Machine-learning estimates, not calculations

ML-predicted r2SCAN run on SiC, H_Si-V_Si pair [-1], 3C finished: activation energy for migration = 3.58 eV
estimated r2SCAN run on Y2O3 (space group Ia-3), B migration by the interstitial mechanism, bixbyite, charge +1 finished: migration energy = 1.8 eV
ML-r2SCAN run on monoclinic HfO2, B atom at an interstitial site [-1] finished: hopping barrier for long-range diffusion = 1.66 eV
ML-estimated r2SCAN run on θ-Al2O3, Br atom at an interstitial site in the +3 charge state finished: energy barrier for diffusion (excluding formation) = 1.03 eV
ML-predicted HSE06 run on ZnS (space group F-43m), Al migration by the vacancy mechanism, zinc-blende, on Zn's site, paired with a vacancy of Zn, charge -1 finished: long-range migration barrier = 1.61 eV
ML-predicted HSE06 run on Ge (space group Fd-3m), C migration by the interstitial mechanism, diamond-cubic, charge +2 finished: activation energy for migration = 0.73 eV
surrogate r2SCAN run on In2O3, Zn interstitial in charge state 0, bixbyite finished: hopping barrier for long-range diffusion = 0.66 eV
estimated r2SCAN run on tetragonal ZrO2, Zr-site Nb with an adjacent Zr vacancy in the -3 charge state finished: migration barrier = 3.55 eV
ML-predicted HSE06 run on GeO2 (space group P42/mnm), P migration by the interstitial mechanism, rutile, charge +1 finished: energy barrier for diffusion (excluding formation) = 1.05 eV
ML-HSE06 run on BeO, W interstitial in the 0 charge state, wurtzite finished: long-range migration barrier = 1.78 eV
ML-predicted r2SCAN run on TiO2 (space group P42/mnm), Ga hopping via vacancies, rutile, on O's site, paired with a vacancy of O, charge -1 finished: energy barrier for diffusion (excluding formation) = 2.29 eV
surrogate r2SCAN run on CdTe, Mo substituting Cd and migrating via a Cd vacancy, q = -3, zinc-blende finished: migration enthalpy = 1.41 eV
ML-r2SCAN run on cubic BN, interstitially diffusing Ca in charge state +2 finished: kinetic barrier to long-range diffusion = 1.96 eV
ML-predicted r2SCAN run on β-Ga2O3, W on interstitial sites carrying total charge +3 finished: migration enthalpy = 1.43 eV